We used a machine-learned model to estimate what the named method would give for every value below; these are not calculations or measurements. Some random noise has been added.

For the Ru(0001)/δ-MoN-type MoN(10-10) boundary decorated with Mg at an areal density of 11.4 nm^-2 (remark: this method has passed no lab check, and failed one on pairs that react), surrogate r2SCAN+rVV10 gives the relaxed interfacial work of separation as 3.2 J/m2.
If surrogate HSE06 is used for the defect formed when the V_O defect captures an extra Zn atom between lattice sites in SiO2 (P3221), the resulting defect binding energy (pair and separate parts all uncharged, positive means bound) is about 2.5 eV.
Going by surrogate HSE06, the defect-pair binding energy (all species neutral, positive for attraction) for As on the Si sublattice with La substituting for Si as its nearest neighbour in silicon should be 2.1 eV.
The relaxed separation work for fluorite-type CoSi2(110) covered first with S impurities at 1.3e15 cm⁻² and then with Sb(0001) (remark: not checked against measurements), according to surrogate r2SCAN, is 0.0 J/m2.
With exchange and correlation described by surrogate r2SCAN, the work of separation for a film of Al3Sc(111) on C40-type TaSi2(0001) with an amount of B equivalent to 0.17 ML at the interface (remark: not checked against measurements) is 2.9 J/m².
Surrogate r2SCAN+rVV10 work of adhesion (energy per area to part the interface into relaxed surfaces, leaving the impurity where the energy is lower) for the Tl(0001)/delafossite-type PtCoO2(11-20) boundary decorated with Ti at an areal density of 10.4 nm^-2 (remark: this method has passed no lab check, and failed one on pairs that react): about 1.7 J/m2.
At the surrogate r2SCAN+rVV10 level, the relaxed separation work (lower of the values for leaving the impurity on the film or on the substrate) for the CoAl(110)/γ-LiAlO2-type LiAlO2(100) junction incorporating 1.2e15 H atoms per square centimetre (remark: this method failed a lab check: a work of adhesion's change between two substrates) is 0.51 J/m².
Surrogate HSE06 interstitial detachment energy (cost of moving the added interstitial far from the cluster, all species neutral) for the complex formed when interstitial O joins a monovacancy with two Mg substituted in its first shell in Ge (Fd-3m): 3.0 eV.
The table lists the surrogate HSE06 interstitial detachment energy (cost of moving the added interstitial far from the cluster, all species neutral) for the F interstitial attached to a vacancy decorated with three Ge on adjacent substitutional sites in Si as 2.7 eV.
For a system consisting of one Mo atom in place of a host W atom directly beside the Na-on-W substitution in monolayer WSe2, the surrogate HSE06 association energy (energy released on pairing, with all species neutral) is about 0.75 eV.
The surrogate r2SCAN value of the segregation energy (best interface site versus semiconductor bulk, negative values favour pile-up) for the Bi-on-Si substitution at the interface of Si(110) with an overlayer of Na (bcc) (remark: an idealized interface) is -1.8 eV.
In the surrogate HSE06 description of an interstitial H atom next to the Ni_i defect in SiC (F-43m), the defect binding energy (pair and separate parts all uncharged, positive means bound) is 1.93 eV.
Note on the Be5Au/Si(110) heterointerface hosting one Sb atom in place of a host Si atom (remark: an idealized interface): segregation energy (energy change on moving the dopant from inside the semiconductor to its most stable interface site) with surrogate r2SCAN is -0.67 eV.
Applied to zinc-blende InP containing vanadium occupying one In site and the H_P substitutional defect as nearest neighbours, surrogate HSE06 gives the pair binding energy (neutral charge states, negative if unbound) as 0.7 eV.
